V2F7 (No. 74), (001) facet by ML-r2SCAN meta-GGA -> surface energy γ 0.25 J/m²
AlZnLa2 (No. 123), (110) facet by ML-r2SCAN meta-GGA -> surface energy γ 0.92 J/m²
LiIn3GaP3TeS (Imm2), (011) surface by ML-r²SCAN+rVV10 -> surface energy γ 0.74 J/m²
Zn3CdSe4 (No. 121), (103) facet by ML-r2SCAN meta-GGA -> surface energy γ 0.50 J/m²
Ir4Ag7NiZn5Y4 (No. 164), (10-11) facet by ML-r2SCAN meta-GGA -> surface energy γ 1.29 J/m²
HfPbO4 (No. 13), (100) facet by ML-r2SCAN meta-GGA -> surface energy γ 1.18 J/m²
V2TcS4 (No. 12), (110) facet by ML-r2SCAN meta-GGA -> surface energy γ 0.77 J/m²
SrCu4S4 (I4/m), (100) surface by ML-r2SCAN meta-GGA -> surface energy γ 0.51 J/m²
Ga2Sr4S7 (No. 14), (100) facet by ML-r2SCAN meta-GGA -> surface energy γ 0.49 J/m²
Al2LiO4 (No. 227), (111) facet by ML-r2SCAN meta-GGA -> surface energy γ 1.23 J/m²
In7Zn4Ge9 (Fmm2), (121) surface by ML-r2SCAN meta-GGA -> surface energy γ 0.58 J/m²
MoZn2O5 (No. 141), (116) facet by ML-r²SCAN+U -> surface energy γ 0.50 J/m²
Cd5OSe4 (P21), (102) surface by ML-r²SCAN+rVV10 -> surface energy γ 0.47 J/m²
Bi4P2Se3 (No. 164), (01-11) facet by ML-r²SCAN+rVV10 -> surface energy γ 0.47 J/m²
AlY3Se2 (No. 71), (001) facet by ML-r²SCAN+rVV10 -> surface energy γ 0.91 J/m²
AgMg2 (No. 160), (01-12) facet by ML-DFT (PBEsol) -> surface energy γ 0.91 J/m²
Y4N3 (R-3m), (10-14) surface by ML-r²SCAN+rVV10 -> surface energy γ 1.39 J/m²
Au4Ag7Ce (No. 2), (010) facet by ML-r2SCAN meta-GGA -> surface energy γ 0.92 J/m²
WSn7Pb8Te16 (No. 8), (11-2) facet by ML-r²SCAN+rVV10 -> surface energy γ 0.36 J/m²
Ga2Rh3Mg (No. 123), (110) facet by ML-r2SCAN meta-GGA -> surface energy γ 1.76 J/m²
Ba3ScRhO6 (R-3c), (11-20) surface by ML-r2SCAN meta-GGA -> surface energy γ 0.95 J/m²
SnCdCu2TeS3 (No. 8), (20-1) facet by ML-r2SCAN meta-GGA -> surface energy γ 0.42 J/m²
BaSn4Ca (No. 51), (001) facet by ML-r2SCAN meta-GGA -> surface energy γ 0.39 J/m²
Y2CeNa3S6 (No. 12), (31-1) facet by ML-r2SCAN meta-GGA -> surface energy γ 0.53 J/m²
ZnPd (No. 62), (010) facet by ML-r²SCAN+rVV10 -> surface energy γ 1.60 J/m²
Ca2BiO4 (Pbam), (111) surface by ML-r²SCAN+rVV10 -> surface energy γ 0.85 J/m²
La2SnTe5 (C2/m), (100) surface by ML-r2SCAN meta-GGA -> surface energy γ 0.19 J/m²
PdTe2 (No. 205), (111) facet by ML-r2SCAN meta-GGA -> surface energy γ 0.38 J/m²
AlW (No. 129), (001) facet by ML-r2SCAN meta-GGA -> surface energy γ 1.35 J/m²
CrYCa2O5 (No. 62), (021) facet by ML-r2SCAN meta-GGA -> surface energy γ 1.42 J/m²
PuScK2S4 (No. 10), (001) facet by ML-r²SCAN+rVV10 -> surface energy γ 0.58 J/m²
La11BiAl20Se48 (F222), (011) surface by ML-r2SCAN meta-GGA -> surface energy γ 0.50 J/m²